Estimates, from a fitted model

Columns: ML-estimated energy gap [electronvolts]; ML-estimated Young modulus [gigapascals]; ML-estimated θ_D [kelvins]; ML-estimated volume per atom [Å³/atom]; ML-estimated enthalpy of formation [eV/atom]
Bi2S0.22Se2.78 = 0.50 48 170 28 -0.29
CsBa2Nb3Te0.6O9.4 = 2.5 120 340 16.3 -2.93
Pr$_3$CrCl$_3$O$_6$ = 2.1 90 310 16.7 -2.96
Cs$_2$InSiAgBr$_{10}$ = 3.2 14 110 35 -1.26
PbTe$_{0.87}$Se$_{0.13}$ = 0.25 61 170 33 -0.37
Li$_2$EuGeO$_4$ = 2.8 120 440 12.0 -2.56
ZnCoMo$_3$O$_8$ = 1.4 170 450 10.8 -1.89
Ba$_3$Ho$_2$P$_4$S$_{0.7}$Se$_{15.3}$ = 2.2 39 190 28 -1.18